{"formula": "Ca2TaSi6N11", "sg": "P4bm, #100", "xc": "ML-hybrid DFT (HSE06)", "estimated smallest direct gap [eV]": 3.99}
{"formula": "SrScZr2P4", "sg": "P2/m, #10", "xc": "ML-DFT (r2SCAN)", "ε″ (interband, 3 eV)": 9.7}
{"formula": "La7AsSe5", "sg": "Cmcm, #63", "xc": "ML-r2SCAN+rVV10", "minimum plasma frequency [eV]": 1.74}
{"formula": "Ga2(SeO3)3", "sg": "P63/m, #176", "xc": "ML-DFT (r2SCAN)", "estimated logarithmic volume derivative of the minimum direct bandgap [eV]": -4.67}
{"formula": "Hf8ZnGa2Ag", "sg": "P4/mmm, #123", "xc": "ML-DFT (r2SCAN)", "solar absorptance at zero transmittance [%]": 43.7}
{"formula": "Ba3Co3Te2O12", "sg": "R-3, #148", "xc": "ML-r2SCAN+U", "birefringence (λ = 589 nm)": 0.041}
{"formula": "CaRb2SnS4", "sg": "I222, #23", "xc": "ML-DFT (r2SCAN)", "E-modulus [GPa]": 23.2}
{"formula": "Ca2SmNbO6", "sg": "P21/c, #14", "xc": "ML-DFT (r2SCAN)", "conduction-band Fröhlich electron–phonon coupling constant": 2.99}
{"formula": "SrLa2Zn4PtAu8", "sg": "Cmcm, #63", "xc": "ML-DFT (r2SCAN)", "volume-normalised absorption cross-section of a small spherical particle in water over 700–1350 nm [μm²/μm³]": 4.65}
{"formula": "Rb3ScF6", "sg": "P21/c, #14", "xc": "ML-DFT (r2SCAN)", "mass density [g/cm³]": 3.60}
{"formula": "Sb2AlCrS6", "sg": "C2/c, #15", "xc": "ML-r2SCAN shifted to the HSE06 gap", "direct optical absorption onset E_onset at 10 μm⁻¹ [eV]": 2.38}
{"formula": "AgZn6Sn", "sg": "P21/c, #14", "xc": "ML-DFT (r2SCAN)", "mean ε2 over 800–2500 nm (interband only, no Drude term)": 75.4}
{"formula": "RbTlGeSeO2", "sg": "C2/m, #12", "xc": "ML-r2SCAN+rVV10", "energy of the next conduction band above the lowest one [eV]": 0.63}
{"formula": "C9H7IN2O", "sg": "P21, #4", "xc": "ML-DFT (r2SCAN)", "elastic constant C33 [GPa]": 20}
{"formula": "Na14Li6Nd2As12Pt11", "sg": "I4mm, #107", "xc": "ML-DFT (r2SCAN)", "optical dielectric constant (imaginary part, 633 nm)": 8.2}
{"formula": "Fr2RbMoBr6", "sg": "Fm-3m, #225", "xc": "ML-r2SCAN+U+rVV10", "total magnon bandwidth W_mag [meV]": 0.70}
{"formula": "ScZr2HgC", "sg": "Cmmm", "xc": "ML-DFT (r2SCAN)", "volume-normalised absorption cross-section of a small spherical particle in water over 700–1350 nm [μm²/μm³]": 4.57}
{"formula": "KSeO2F", "sg": "Pnma, #62", "xc": "ML-r2SCAN+rVV10", "mean sound velocity vm [km s⁻¹]": 2.06}
{"formula": "Y3GaO6", "sg": "Cmc21, #36", "xc": "ML-r2SCAN and HSE06", "highest longitudinal piezoelectric constant e [C/m2]": 0.27}
{"formula": "LiIn2PS2", "sg": "I-4m2, #119", "xc": "ML-r2SCAN+rVV10", "energy of the next conduction band above the lowest one [eV]": 1.22}
{"formula": "C13H9BCl3P", "sg": "P-1, #2", "xc": "ML-r2SCAN+rVV10 shifted to the HSE06 gap", "birefringence (λ = 589 nm)": 0.27}
{"formula": "Gd11As20WO48", "sg": "F222", "xc": "ML-DFT (r2SCAN)", "E-modulus [GPa]": 81}
{"formula": "AlRh5", "sg": "P312, #149", "xc": "ML-DFT (r2SCAN)", "plasma frequency along the direction where it is highest [eV]": 4.51}
{"formula": "La3SbSr4", "sg": "Immm, #71", "xc": "ML-r2SCAN+rVV10", "density of states at the Fermi level [per eV per atom]": 0.83}